* cubic BaNd$_3$P$_4$O$_{12}$ [Im$\bar{3}$m, #229]: ML-HSE06 (remark: 4f levels left out) predicted band gap 0.00 eV
* Y3PtSi3 [Imm2]: ML-r2SCAN bulk modulus 101 GPa
* rhombohedral La$_9$YLu$_3$Sc$_3$P$_{16}$ [R$\bar{3}$m, #166]: ML-r2SCAN, quasi-harmonic to first order mean linear thermal expansion at 300 K by r2SCAN 9.8 10⁻⁶/K
* MgSiO$_x$N$_y$ glass (Mg:Si = 94:6, O:N = 50:50): ML-r2SCAN+rVV10 (remark: a learned potential made the glass) formation energy -1.68 eV/atom
* BZn2O2(PO4) [Pnma]: ML-r2SCAN static permittivity 9.4
* tetragonal CsYTe$_4$ [P4/nbm, #125]: ML-r2SCAN+rVV10 mean electron mass 0.54 electron masses
* Ti9Zn14Ru7 [F-43c], (331) surface: ML-r2SCAN surface energy 1.90 J/m²
* SrCu2Ga [P-1]: ML-r2SCAN predicted band gap 0.00 eV
* In$_{0.8125}$Ga$_{0.1875}$As$_{0.3125}$P$_{0.6875}$/Al$_{0.125}$Ga$_{0.875}$As$_{0.3125}$Sb$_{0.6875}$ heterojunction, pseudomorphic on GaSb(001): ML-HSE06 + SOC (remark: this method failed a lab check) electron barrier from the first layer into the second 0.34 eV
* hexagonal Rb$_3$Tl$_2$Ag$_{10}$As$_5$S$_{20}$ [P6$_3$/mmc, #194]: ML-G0W0 with spin-orbit coupling predicted band gap 2.24 eV
* LaSiBO$_x$N$_y$ glass (La:Si:B = 68:25:7, O:N = 67:33): ML-r2SCAN (remark: a learned potential made the glass) static dielectric constant 22.3
* hexagonal HfCAl [P6$_3$/mmc, #194], (10$\bar{1}$3) face: ML-r2SCAN surface energy 1.86 J/m²
* pyrochlore Nd$_2$Ir$_2$O$_7$: ML-r2SCAN resistivity at 300 K 65 μΩ cm
* Mg$_{0.2}$Te$_{0.21}$Se$_{0.59}$ glass: ML-r2SCAN+rVV10 (remark: a learned potential made the glass) Young's modulus 23.6 GPa
* tetragonal LiZn$_2$Si$_2$Ag$_3$S$_8$ [P4$_2$/mnm, #136], (001) face: ML-r2SCAN ionization potential 5.44 eV
* trigonal V$_2$In$_2$Fe$_{21}$B$_6$C [P$\bar{3}$m1, #164]: ML-PBEsol bulk modulus 218 GPa
* hexagonal Ca$_3$TiSi$_2$O$_9$ [P$\bar{6}$, #174]: ML-HSE06 electronic permittivity 3.04
* tetragonal HfSn$_3$O$_5$ [I4mm, #107]: ML-HSE06 predicted band gap 1.94 eV
* trigonal MgNb$_6$Zn$_3$I$_8$ [P3m1, #156], (11$\bar{2}$0) face: ML-r2SCAN+rVV10 work function 4.29 eV
* amorphous Bi90B6Ta4 oxide: ML-r2SCAN (remark: a learned potential made the glass) static dielectric constant 25.9
* KLi2YP2 [P-3m1]: ML-r2SCAN+rVV10 bulk modulus 46.1 GPa
* tetragonal Fe$_5$Al$_3$ [P4/mmm, #123], (111) face: ML-r2SCAN work function 4.38 eV
* LaTaO4 [P21/c], Zr on La's site, in the growth that favours it most: ML-r2SCAN with HSE06 band edges (remark: further charges may be stable) formation energy with Fermi level in mid gap -0.51 eV
* P6$_3$/mmc NiAs (10$\bar{1}$0)/Cmcm InI (010): ML-r2SCAN+rVV10 with HSE06 band edges (remark: this method failed a lab check) electron barrier 1.13 eV